Neural-network predictions for known or invented materials.

Cs₂TaI₆ (C2) | ML-hybrid DFT (HSE06) | estimated band-gap energy 1.12 eV
KBiVCl6 (P-31c) | ML-GW (G₀W₀@r2SCAN) | estimated band-gap energy 3.54 eV